# Predictions of a model fitted to DFT for materials that may not exist

Zr<sub>2</sub>AuAl<sub>3</sub> (R-3m), gold diffusion via vacancies, path: the easiest | ML-r²SCAN on a learned potential's paths | migration energy barrier 2.28 eV
Cu<sub>2</sub>FeGaS<sub>4</sub> (I-4), copper diffusion via vacancies, ion charge: 1, path: the easiest | ML-HSE06 on a learned potential's paths | migration energy barrier 0.94 eV
NaTa<sub>3</sub>O<sub>8</sub> (C2/c), sodium diffusion via vacancies, ion charge: 1, path: the easiest | ML-HSE06 on a learned potential's paths | migration energy barrier 1.47 eV
Sc<sub>2</sub>Se<sub>3</sub> (R-3m), scandium diffusion via vacancies, ion charge: 3, path: the easiest | ML-HSE06 on a learned potential's paths | migration energy barrier 1.24 eV
Y<sub>2</sub>S<sub>3</sub> (Fddd), sulfur diffusion via vacancies, ion charge: -2, path: the easiest | ML-HSE06 on a learned potential's paths | migration energy barrier 1.59 eV
Ba<sub>3</sub>Pd<sub>4</sub>Sb<sub>4</sub> (C2/m), antimony diffusion via vacancies, path: the easiest | ML-r²SCAN on a learned potential's paths | migration energy barrier 1.19 eV
ordered Ba<sub>0.5</sub>Sr<sub>0.5</sub>Zr<sub>0.75</sub>Ti<sub>0.25</sub>O<sub>3</sub> (I4mm), strontium diffusion via vacancies, ion charge: 2, path: the easiest | ML-HSE06 on a learned potential's paths | migration energy barrier 3.40 eV
V<sub>2</sub>GaC MAX phase, gallium diffusion via vacancies, path: the easiest | ML-r²SCAN on a learned potential's paths | migration energy barrier 0.61 eV
ordered BaZr<sub>0.125</sub>Ti<sub>0.875</sub>O<sub>3</sub> (I4mm), oxygen diffusion via vacancies, ion charge: -2, path: the easiest | ML-HSE06 on a learned potential's paths | migration energy barrier 0.66 eV
BiAsTeSe2 (R3m), Te migration by the interstitial mechanism, charge: 1, path: the easiest | ML-r²SCAN+rVV10 on a learned potential's paths | migration energy barrier 0.41 eV
Mn<sub>3</sub>Ir (Pm-3m), manganese diffusion via vacancies, path: the easiest | ML-r²SCAN on a learned potential's paths | migration energy barrier 0.93 eV
ordered Ba<sub>1.5</sub>Sr<sub>1.5</sub>RaTi<sub>4</sub>O<sub>12</sub> (I4mm), oxygen diffusion via vacancies, ion charge: -2, path: the easiest | ML-r²SCAN on a learned potential's paths | migration energy barrier 0.61 eV
LiInI4 (P21/c), I migration by the vacancy mechanism, charge: 1, path: the easiest | ML-HSE06 on a learned potential's paths | migration energy barrier 0.55 eV
SrSe (Pnma), Se migration by the vacancy mechanism, charge: -2, path: the easiest | ML-HSE06 on a learned potential's paths | migration energy barrier 1.38 eV
ordered ZnZr<sub>0.25</sub>Ti<sub>0.75</sub>N<sub>2</sub> (P3m1), nitrogen diffusion via vacancies, ion charge: -3, path: the easiest | ML-HSE06 on a learned potential's paths | migration energy barrier 1.31 eV
Pa<sub>2</sub>Cu<sub>5</sub>Ag<sub>2</sub>WO<sub>13</sub> (Imma), silver diffusion via vacancies, ion charge: 1, path: the easiest | ML-r²SCAN+U on a learned potential's paths | migration energy barrier 0.54 eV
InGeSe<sub>3</sub> (P-31m), selenium diffusion via vacancies, ion charge: -2, path: the easiest | ML-HSE06 on a learned potential's paths | migration energy barrier 1.41 eV
Cu<sub>2</sub>MgGeSe<sub>4</sub> (I-42m), copper hopping between interstitial positions, ion charge: 1, path: the easiest | ML-HSE06 on a learned potential's paths | migration energy barrier 0.27 eV
Cd4Ta2O9 (P-3c1), O migration by the vacancy mechanism, charge: -2, path: the easiest | ML-r²SCAN on a learned potential's paths | migration energy barrier 0.96 eV
BiLuO<sub>3</sub> (Pnma), bismuth diffusion via vacancies, ion charge: 3, path: the easiest | ML-HSE06 on a learned potential's paths | migration energy barrier 2.90 eV
Ba<sub>6</sub>LiInTe<sub>9</sub>S<sub>2</sub> (Cmc2<sub>1</sub>), tellurium hopping between interstitial positions, path: the easiest | ML-r²SCAN on a learned potential's paths | migration energy barrier 0.39 eV
CoAlO3 (P21/c), Al migration by the vacancy mechanism, charge: 2, path: the easiest | ML-HSE06 on a learned potential's paths | migration energy barrier 2.09 eV
Ba<sub>2</sub>TiO<sub>4</sub> (I4/mmm), oxygen diffusion via vacancies, ion charge: -2, path: the easiest | ML-r²SCAN on a learned potential's paths | migration energy barrier 0.66 eV
ThRu3 (Cmcm), Ru migration by the vacancy mechanism, path: the easiest | ML-r²SCAN on a learned potential's paths | migration energy barrier 1.38 eV